Estimated by a model fitted to DFT

Crystal	Space group	Case	Theory	Remark	Result
diamond-cubic Ge	-	complex formed by a Zn substitutional and a Na interstitial defect	surrogate DFT-HSE06	-	Eb (neutral pair from neutral constituents, energy cost of separating the pair) 1.46 eV
baddeleyite-type HfO2	-	complex formed by a substitutional Si impurity at the Hf site and a Fe interstitial defect	surrogate DFT-HSE06	shallow levels aren't counted	double donor level (+1/+2) above Ev 2.6 eV
monoclinic ZrO2	-	Be–vacancy pair moving on the Zr sublattice, net charge -6	ML-DFT-HSE06	-	migration barrier 2.09 eV
rocksalt TaC	-	Nb–vacancy pair moving on the C sublattice	surrogate DFT-r2SCAN	-	migration barrier 4.57 eV
rutile SnO2	-	complex formed by a substitutional C impurity at the O site and a substitutional Li impurity at the Sn site	ML-estimated DFT-HSE06	-	Eb (neutral pair from neutral constituents, energy cost of separating the pair) 7.66 eV
wurtzite AlN	-	interstitial P diffusion, singly positive	surrogate DFT-r2SCAN	-	migration barrier 1.22 eV
Y2O3	Ia-3	Hf migration by the interstitial mechanism, bixbyite, charge +2	estimated DFT-r2SCAN	-	migration barrier 2.11 eV
3C-SiC	-	interstitial vanadium diffusion, doubly positive	ML-predicted DFT-r2SCAN	-	migration barrier 2.77 eV
wurtzite GaN	P63mc	Cl on N's site next to In on Ga's site	ML-predicted DFT-HSE06	-	Eb (neutral pair from neutral constituents, energy cost of separating the pair) 0.25 eV
CuAu-type In0.5Ga0.5As	-	complex formed by a substitutional Sr impurity at the In site and an As vacancy, an ordered alloy	ML-predicted DFT-HSE06	-	Eb (EF at midgap, energy cost of separating the pair) 0.78 eV
wurtzite ZnO	P63mc	Si on Zn's site next to Ti on Zn's site	ML-predicted DFT-HSE06	-	Eb (Si_Zn^•• + Ti_Zn^• + e⁻ → (Si_Zn-Ti_Zn)^••, energy cost of separating the pair) -0.46 eV
HfSiO4	I41/amd	Ba on Hf's site next to Sc on Hf's site	ML-estimated DFT-HSE06	shallow levels aren't counted	donor level (0/+1) above Ev 0.38 eV
β-Si3N4	P6_3/m	complex formed by a substitutional P impurity at the Si site and a substitutional Sc impurity at the Si site	estimated DFT-HSE06	shallow levels aren't counted	transition level (−4/−2) above Ev 5.47 eV
zinc-blende GaAs	F-43m	In on Ga's site next to interstitial vanadium (V, which isn't a vacancy)	ML-predicted DFT-HSE06	-	Eb (In_Ga^× + vanadium_i^•• → (In_Ga-vanadium_i)^••, energy cost of separating the pair) 0.06 eV
beta-Ga2O3	C2/m	complex formed by a substitutional Si impurity at the O site and a H interstitial defect	ML-estimated DFT-HSE06	-	Eb (Si_O′′ + H_i^• → (Si_O-H_i)′, energy cost of separating the pair) 1.83 eV
h-BN	-	complex formed by a substitutional Ga impurity at the B site and a substitutional Li impurity at the B site	surrogate DFT-HSE06	-	Eb (Ga_B^× + Li_B′′ → (Ga_B-Li_B)′′, energy cost of separating the pair) 0.18 eV
wurtzite BeO	P6_3mc	complex formed by a Be-on-O antisite and a substitutional Ge impurity at the Be site	ML-DFT-HSE06	shallow levels aren't counted	transition level (+4/+6) above Ev 0.85 eV
rocksalt MgO	-	interstitial Mn diffusion, triply positive	ML-DFT-r2SCAN	-	migration barrier 0.96 eV
rocksalt ZrN	-	vanadium–vacancy pair moving on the N sublattice	estimated DFT-r2SCAN	-	migration barrier 3.7 eV
rutile GeO2	-	complex formed by a substitutional As impurity at the Ge site and a substitutional S impurity at the O site	surrogate DFT-HSE06	-	Eb (neutral pair from neutral constituents, energy cost of separating the pair) 0.2 eV
α-Al2O3	R-3c	complex formed by a substitutional Lu impurity at the Al site and a substitutional Se impurity at the O site	estimated DFT-HSE06	-	Eb (EF at the VBM, energy cost of separating the pair) 0.67 eV
cubic InP	F-43m	complex formed by a substitutional O impurity at the P site and a substitutional Y impurity at the In site	ML-estimated DFT-HSE06	-	Eb (O_P^× + Y_In^× → (O_P-Y_In)^×, energy cost of separating the pair) 0.63 eV
diamond (C)	-	complex formed by an Ag substitutional and a P substitutional	surrogate DFT-HSE06	-	Eb (EF at the CBM, energy cost of separating the pair) 2.51 eV
rhombohedral LaAlO3	R-3c	Cu on La's site next to Mo on Al's site	ML-DFT-HSE06	shallow levels aren't counted	triple acceptor level (−3/−2) above Ev 5.14 eV
TiO2	I41/amd	Te migration by the vacancy mechanism, anatase, on O's site, paired with a vacancy of O, charge 0	ML-predicted DFT-r2SCAN	-	migration barrier 2.9 eV
2H-WSe2	-	complex formed by a Li interstitial defect and a Mn interstitial defect	estimated DFT-HSE06	-	Eb (Li_i^• + Mn_i^•• → (Li_i-Mn_i)^•••, energy cost of separating the pair) -0.63 eV
zircon-type ZrSiO4	-	interstitial Pd diffusion, net charge 0	estimated DFT-r2SCAN	-	migration barrier 0.14 eV
hexagonal La2O3	P-3m1	complex formed by a substitutional Nb impurity at the La site and a substitutional S impurity at the O site	estimated DFT-HSE06	-	Eb (Nb_La^•• + S_O^•• → (Nb_La-S_O)^••••, energy cost of separating the pair) 0.42 eV
zincblende GaSb	F-43m	complex formed by a Ga vacancy and a Cu interstitial defect	ML-estimated DFT-HSE06	-	Eb (V_Ga′′′ + Cu_i^• → (V_Ga-Cu_i)′′, energy cost of separating the pair) 1.15 eV
CdTe	F-43m	W migration by the interstitial mechanism, zinc-blende, charge 0	ML-DFT-r2SCAN	-	migration barrier 0.94 eV
YOF	R-3m	Ru migration by the interstitial mechanism, rhombohedral, charge +1	estimated DFT-r2SCAN	-	migration barrier 2.25 eV
2H-MoS2	-	complex formed by a substitutional F impurity at the S site and a substitutional In impurity at the Mo site	ML-DFT-HSE06	-	Eb (neutral pair from neutral constituents, energy cost of separating the pair) 1.76 eV